formula, method, remark, result
In0.9375Al0.0625As0.875Sb0.125/GaSb on InAs(001), ML-HSE06+SOC, this method failed a lab check, ΔE_c (GaSb relative to In0.9375Al0.0625As0.875Sb0.125) 0.83 eV
"interface of LaScO3 with SrSnO3, pseudomorphic on BaSnO3(001)", an ML model of a dielectric-dependent hybrid+SOC, this method failed a lab check, ΔE_v (LaScO3 relative to SrSnO3) 0.57 eV